Output of a DFT surrogate for materials that may not exist.

[ML-r2SCAN+rVV10 with HSE06 band edges] film of tetragonal GeO2(100) on ZnGeP2(101): valence band lineup (GeO2 measured from ZnGeP2) = -3.2 eV
[ML-r2SCAN+rVV10 with HSE06 band edges] film of Cu3TaSe4(100) on cubic CdSe(100): valence band lineup (Cu3TaSe4 measured from CdSe) = -0.3 eV
[ML-r2SCAN+rVV10 with HSE06 band edges] film of Ba3V2O8(01-12) on MoSe2(0001): valence band lineup (Ba3V2O8 measured from MoSe2) = -1.8 eV
[ML-r2SCAN+rVV10 with HSE06 band edges] Fm-3m NaCl(100) on P4/nmm BiOF(001): valence band lineup (NaCl measured from BiOF) = 0.1 eV
[ML-r2SCAN+rVV10 with HSE06 band edges] film of NaInSe2(10-14) on BP(110): valence band lineup (NaInSe2 measured from BP) = -0.9 eV
[ML-r2SCAN+rVV10 with HSE06 band edges] film of BaF2(111) on Au2O3(010): valence band lineup (BaF2 measured from Au2O3) = -2.6 eV
[ML-r2SCAN+rVV10 with HSE06 band edges] Fddd Ag2SO4(011) on Fd-3m Si(111): valence band lineup (Ag2SO4 measured from Si) = -2.0 eV
[ML-r2SCAN+rVV10 with HSE06 band edges] film of La2O2S(0001) on GaSe(0001) (P63/mmc): valence band lineup (La2O2S measured from GaSe) = -0.1 eV